Estimated by a model fitted to DFT

ML-HSE06 predicts that In on Hf's site next to interstitial N in ferroelectric orthorhombic HfO2 (remark: shallow levels aren't counted) has a ε(+2/+1) − E_V of 1.48 eV.